Surrogate-model predictions

Within surrogate DFT-HSE06, Mo_Hf-S_O in ferroelectric orthorhombic HfO₂ is found to have a binding energy (positive if they attract) (Mo_Hf(+2) + S_O(+6) → Mo_Hf–S_O(+8)) of -1.78 eV.
C_N-Sc_Si in sinoite (Si₂N₂O) was studied in estimated DFT-HSE06, where its binding energy (positive if they attract) (C_N(+1) + Sc_Si(+1) → C_N–Sc_Si(+2)) equals 1.01 eV.
Te_As-Beᵢ in ZB GaAs was studied in ML-estimated DFT-HSE06, where its binding energy (positive if they attract) (Te_As(+1) + Be_i(0) → Te_As–Be_i(+1)) equals 0.27 eV.
Be on Si's site next to Se on C's site in 4H-SiC (space group P63mc) was studied in ML-estimated DFT-HSE06, where its binding energy (positive if they attract) (between neutral defects) equals 6.91 eV.
Au_Si-Pt_Si in diamond cubic Si was studied in surrogate DFT-HSE06, where its binding energy (positive if they attract) (Au_Si(0) + Pt_Si(+1) → Au_Si–Pt_Si(+1)) equals 1.4 eV.
Ta_Ga-Coᵢ in beta-Ga₂O₃ was studied in ML-DFT-HSE06, where its binding energy (positive if they attract) (Ta_Ga(0) + Co_i(+1) → Ta_Ga–Co_i(+1)) equals 0.18 eV.
Be_Mo-W_Mo in 2H-MoS₂ (space group P6₃/mmc, No. 194) was studied in ML-DFT-HSE06, where its binding energy (positive if they attract) (Be_Mo(-1) + W_Mo(0) → Be_Mo–W_Mo(-1)) equals -0.03 eV.
Ag_La-Coᵢ in hexagonal La₂O₃ (space group P3̄m1, No. 164) was studied in ML-estimated DFT-HSE06, where its binding energy (positive if they attract) (Ag_La(-2) + Co_i(+3) → Ag_La–Co_i(+1)) equals 1.77 eV.
Within ML-estimated DFT-HSE06, Be_B-Cd_B in cubic BAs (space group F4̄3m, No. 216) is found to have a binding energy (positive if they attract) (Be_B(-1) + Cd_B(+1) → Be_B–Cd_B(0)) of 0.56 eV.
Within ML-predicted DFT-HSE06, an interstitial vanadium atom neighboring a Zn interstitial in B4 ZnO is found to have a binding energy (positive if they attract) (between neutral defects) of 0.19 eV.
Within ML-predicted DFT-HSE06, Cl on O's site next to F on O's site in rutile TiO2 (space group P42/mnm) is found to have a binding energy (positive if they attract) (Cl_O(+1) + F_O(+1) → Cl_O–F_O(+2)) of 0.05 eV.
Au on Ge's site next to interstitial Cr in diamond-cubic Ge (space group Fd-3m) was studied in ML-estimated DFT-HSE06, where its binding energy (positive if they attract) (Fermi level at mid-gap) equals 1.37 eV.